# Machine-learning estimates for known or invented materials

Task: estimate the ML-HSE06 result for Sr$_3$WO$_5$Cl$_2$ [R$\bar{3}$].
Answer: high-frequency dielectric constant 3.11

Task: estimate the ML-HSE06 result for the (100) surface plane of Y$_2$P$_2$S$_6$ [P2$_1$/c] (from the bulk band edges).
Answer: ionization energy 6.24 eV

Q: What does ML-r²SCAN give for crystalline PtTa on amorphous SiO2 (remark: a learned potential made the glass)?
A: The W$_{sep}$ (unrelaxed) is 1.99 J/m^2.

Task: estimate the ML-r²SCAN result for Ba$_{10}$La$_3$Zr$_2$Al$_2$Bi$_3$ [Cm].
Answer: estimated band gap E$_g$ 0.00 eV

Q: What does ML-r²SCAN give for Pt$_3$Bi deposited on a-HfO$_2$ (remark: a learned potential made the glass; this method failed a lab check)?
A: The effective work function (EWF) is 4.58 eV.

Q: What does an ML model of a learned potential give for amorphous Ge87Mg10Y3 oxide?
A: The density is 3.33 g/cc.

Task: estimate the ML-HSE06 result for Ba$_2$Au$_3$Si [Imm2].
Answer: estimated band gap E$_g$ 0.00 eV

Task: estimate the ML-r²SCAN result for largely disordered LuY deposited on a-ZrO$_2$ (remark: a learned potential made the glass).
Answer: W$_{sep}$ (unrelaxed) 5.31 J/m^2

Q: What does ML-r²SCAN give for RuW$_2$S$_4$ [P$\bar{1}$]?
A: The effective mass of holes is 0.97 m_0.

Q: What does an ML model of a learned potential give for amorphous Si11Ge12Te77?
A: The density is 5.05 g/cc.

Q: What does ML-r²SCAN give for an amorphous SiO$_2$–HfO$_2$ dielectric stack incorporating a layer of Ce–Sr–O with cation fractions of 75% Ce and 25% Sr (remark: a learned potential made the glass; this method failed a lab check; the HfO2 is largely crystalline)?
A: The threshold-voltage change (ΔV$_{TH}$) is -0.592 V.

Q: What does ML-r²SCAN give for the (131) surface plane of TbAgGa$_2$ [Cmcm]?
A: The work function Φ is 4.02 eV.

Q: What does ML-HSE06 on a learned potential's paths give for lithium vacancy (Vac$_{\mathrm{Li}}$) diffusion in ordered Na$_{0.5}$Li$_{0.5}$VO$_3$ [C2/c] (ion charge: 2, path: the easiest)?
A: The E$_{mig}$ is 0.83 eV.

Q: What does ML-r²SCAN+rVV10 give for the (301) surface of Mg2HgBeSe4 [I-42m]?
A: The ionization energy is 6.17 eV.

Q: What does ML-HSE06 with spin–orbit coupling give for the Ge/AlGaAs (Al fraction 0.6875) heterojunction, strained to GaAs (001) (remark: this method failed a lab check)?
A: The valence band offset E$_v$(Ge) − E$_v$(Al$_{0.6875}$Ga$_{0.3125}$As) is 1.02 eV.

Q: What does ML-r²SCAN give for amorphous Si–Ta–Al–Ti–O (17.1 at.% Si, 9.4 at.% Ta, 3.2 at.% Al, 2.6 at.% Ti and 67.7 at.% O) (remark: a learned potential made the glass)?
A: The formation energy is -2.95 eV atom⁻¹.

Q: What does ML-r²SCAN+rVV10 give for Cs10KGa3Br10Cl8 [C2/m]?
A: The m$_e$* is 1.41 m_0.

Q: What does ML-r²SCAN+rVV10 with HSE06 band edges give for ZrO$_2$(111) (Fm$\bar{3}$m) on top of LiRhO$_2$(10$\bar{1}$4) (R$\bar{3}$m)?
A: The valence band offset E$_v$(ZrO$_2$) − E$_v$(LiRhO$_2$) is -1.71 eV.

Q: What does ML-GGA-PBEsol give for Cr3CoB2 [Fmm2]?
A: The modulus of rigidity (G) is 200 GPa.

Task: estimate the ML-r²SCAN+rVV10 result for a trigonal HfSe₂SnTe₂(0001) slab [P3m1].
Answer: surface energy σ 0.14 J/m^2

Q: What does ML-r²SCAN give for crystalline ZrAlN$_2$ deposited on a-ZrO$_2$, with 2 interfacial O atoms per nm² (remark: a learned potential made the glass)?
A: The W$_{sep}$ (unrelaxed) is 4.41 J/m^2.

Q: What does ML-HSE06 with spin–orbit coupling give for the SiGe (Ge fraction 0.40625)/InGaAs (In fraction 0.3125) heterojunction, strained to Si$_{0.375}$Ge$_{0.625}$ (001) (remark: this method failed a lab check)?
A: The conduction band offset E$_c$(In$_{0.3125}$Ga$_{0.6875}$As) − E$_c$(Si$_{0.59375}$Ge$_{0.40625}$) is -0.01 eV.

Q: What does ML-r²SCAN with HSE06 band edges give for Hf in contact with Ge(111) (remark: this method failed a lab check)?
A: The electron barrier height is 0.49 eV.

Q: What does ML-HSE06 give for TlPaVO5 [C2/c]?
A: The estimated band gap E$_g$ is 2.07 eV.

Q: What does ML-HSE06 give for the (31$\bar{1}$) surface plane of RbYSnTe$_3$ [P2$_1$/m] (from the bulk band edges)?
A: The ionization energy is 4.55 eV.

Q: What does ML-r²SCAN give for Cu$_{16}$SbP$_{15}$N$_{32}$ [I$\bar{4}$] (remark: without LO-TO splitting)?
A: The highest optical phonon frequency at Γ is 1052 1/cm.

Task: estimate the ML-r²SCAN+rVV10 result for the (112) surface plane of LaPd$_2$Mg$_2$ [P4/nmm].
Answer: work function Φ 3.49 eV

Task: estimate the ML-r²SCAN with HSE06 band edges result for a nickel atom occupying a strontium lattice site (Ni$_{\mathrm{Sr}}$) in ordered Sr$_{0.8}$Ca$_{0.2}$O [I4/m] (remark: further charges may be stable).
Answer: (0/+1) CTL above the VBM 1.08 eV

Q: What does ML-r²SCAN+rVV10 give for amorphous In$_{29}$Sn$_{7.1}$Zn$_{3.1}$O$_{60.8}$ (remark: a learned potential made the glass)?
A: The density is 6.78 g/cc.

Q: What does ML-r²SCAN+rVV10 give for P63/mmc MoS2(0001) on Ia-3 Lu2O3(110) (remark: this method failed a lab check)?
A: The work of separation is 0.50 J/m^2.

Q: What does ML-HSE06 give for a zirconium atom occupying a gadolinium lattice site (Zr$_{\mathrm{Gd}}$) in GdBe$_3$As$_3$ [R$\bar{3}$] (remark: further charges may be stable)?
A: The (0/+1) CTL above the VBM is 0.55 eV.

Task: estimate the ML-r²SCAN result for Pb$_3$Ir deposited on a-SiO$_2$ (remark: a learned potential made the glass; this method failed a lab check).
Answer: effective work function (EWF) 3.86 eV